Estimated by a model fitted to DFT

ML-predicted HSE06 gives substitutional S on the Si sublattice diffusing with a Si vacancy in the -2 charge state in 3C-SiC a rate-limiting migration barrier of 4.63 eV.